Within ML-r2SCAN meta-GGA, BaAgAlSn$_2$ (space group I$\bar{4}$m2, No. 119) is found to have a visible light transmittance of a 10 nm film of 19.1 %. Within ML-r2SCAN meta-GGA, YbCu2GeAu2 (space group Cm) is found to have a visible light transmittance of a 10 nm film of 29.1 %.